Surrogate-model predictions

Calculations on Pm-3m HoTl(111) on P42/nmc ZrO2(100) with surrogate r2SCAN+rVV10 (remark: this method failed a lab check: work of separation) yield an ideal work of separation (W_sep) of 1.69 J m⁻².

Calculations on ζ-Fe2N-type V2C(010)/scheelite-type CaWO4(101) with surrogate r2SCAN+rVV10 (remark: this method failed a lab check: work of separation) yield an ideal work of separation (W_sep) of 1.68 J m⁻².

Calculations on Pnma TcP3(100) on I41/a CaMoO4(101) with surrogate r2SCAN+rVV10 yield an ideal work of separation (W_sep) of 0.5 J m⁻².

Calculations on cubic Mo3Ga(100)/cubic ScN(100) with surrogate r2SCAN+rVV10 (remark: this method failed a lab check: work of separation) yield an ideal work of separation (W_sep) of 2.11 J m⁻².

With surrogate r2SCAN+rVV10, we obtain for P63/mcm Ti5Si3(0001) on P63/mmc Tc(0001) an ideal work of separation (W_sep) of 4.95 J m⁻².

Calculations on tetragonal TaRu(101)/orthorhombic AuSn4(010) with surrogate r2SCAN+rVV10 yield an ideal work of separation (W_sep) of 2.59 J m⁻².

Calculations on orthorhombic CoB(210)/B2 ThTe(110) with surrogate r2SCAN+rVV10 yield an ideal work of separation (W_sep) of 2.9 J m⁻².

Calculations on orthorhombic Ir2Si(010)/hexagonal Hf5Ge3(10-10) with surrogate r2SCAN+rVV10 yield an ideal work of separation (W_sep) of 5.36 J m⁻².

Calculations on Pm-3m MgPd(110) on Fm-3m Al(110) with surrogate r2SCAN+rVV10 yield an ideal work of separation (W_sep) of 2.27 J m⁻².

With surrogate r2SCAN+rVV10, we obtain for tetragonal Ca4As2O(001)/rhombohedral YOF(0001) an ideal work of separation (W_sep) of 0.47 J m⁻².

With surrogate r2SCAN+rVV10, we obtain for hexagonal Mg(10-11)/trigonal ThCu2P2(10-11) (remark: this method failed a lab check: work of separation) an ideal work of separation (W_sep) of 0.99 J m⁻².

With surrogate r2SCAN+rVV10, we obtain for orthorhombic Cr3C2(001)/tetragonal HfSiS(001) an ideal work of separation (W_sep) of 2.17 J m⁻².

With surrogate r2SCAN+rVV10, we obtain for face-centered cubic Au(110)/tetragonal TiAl(001) an ideal work of separation (W_sep) of 4.35 J m⁻².

Calculations on monoclinic Cu6Sn5(001)/hexagonal ScB2(11-20) with surrogate r2SCAN+rVV10 yield an ideal work of separation (W_sep) of 3.03 J m⁻².

With surrogate r2SCAN+rVV10, we obtain for P42/nmc HfO2(001) on Pna21 BiInO3(110) an ideal work of separation (W_sep) of 1.05 J m⁻².

With surrogate r2SCAN+rVV10, we obtain for CsCl-type TbMg(110)/orthorhombic NbB(111) an ideal work of separation (W_sep) of 3.01 J m⁻².

Calculations on monoclinic Pt3Si(10-1)/tetragonal Sr3Ti2O7(001) with surrogate r2SCAN+rVV10 (remark: this method failed a lab check: work of separation) yield an ideal work of separation (W_sep) of 1.77 J m⁻².

Calculations on Fm-3m TiN(100) on Pnma MoGe2(001) with surrogate r2SCAN+rVV10 yield an ideal work of separation (W_sep) of 2.25 J m⁻².

With surrogate r2SCAN+rVV10, we obtain for bct In(110)/tetragonal TiGa3(101) an ideal work of separation (W_sep) of 1.83 J m⁻².

With surrogate r2SCAN+rVV10, we obtain for orthorhombic PtSi(011)/oP10-CrB4(001) an ideal work of separation (W_sep) of 2.55 J m⁻².

With surrogate r2SCAN+rVV10, we obtain for hexagonal Be(0001)/orthorhombic VB(111) an ideal work of separation (W_sep) of 3.88 J m⁻².

With surrogate r2SCAN+rVV10, we obtain for tetragonal Y2BiO2(103)/rhombohedral KPrO2(10-14) (remark: this method failed a lab check: work of separation) an ideal work of separation (W_sep) of 0.72 J m⁻².

Calculations on cubic GeTe(111)/cubic Cs2PtCl6(111) with surrogate r2SCAN+rVV10 yield an ideal work of separation (W_sep) of 0.25 J m⁻².

Calculations on Pt3Sn(111)/HfSi(210) with surrogate r2SCAN+rVV10 (remark: this method has passed no lab check, and failed one on pairs that react) yield a separation work of 3.47 J m⁻².